compound	theory	remark	electron barrier from the first layer into the second [eV]
InAs/InP$_{0.5}$Sb$_{0.5}$ heterojunction, pseudomorphic on Al$_{0.5625}$Ga$_{0.4375}$Sb(001)	ML-HSE06 with spin–orbit coupling	this method failed a lab check	0.52